Estimates, from a fitted model

Columns: ML-estimated Young's modulus E [GPa]; ML-estimated volume per atom [Å³]; ML-estimated highest zone-centre phonon frequency [THz]
CuInSb2 | 55 25.1 5.16
C0.05Si0.95 | 160 18.98 19.3
hexagonal Hf1.85Zr0.15SnC (P6_3/mmc, No. 194) | 220 17.11 16.8
Ru2AlB2 | 310 10.48 22.9
Cu6Ge5 | 120 14.67 7.72
Pr4MgCd | 45 31.1 4.72
TiSiO | 280 11.77 16.0
Si2RhH10N | 22 11.09 80.5
Y3Zr2O3P2 | 180 16.67 14.8
cubic Ta0.03V2.97Si (Pm-3n, No. 223) | 210 13.21 10.6
Ti0.8Zr0.2N | 440 10.13 18.6
Ti0.86Nb0.14C | 470 10.55 20.8
LiErSn | 100 22.5 8.65
Ta1.91Ti1.09Al0.81C2 | 340 12.82 20.4
Zn2PdS4 | 65 19.75 11.9
Ti2V8NF9 | 130 11.79 18.3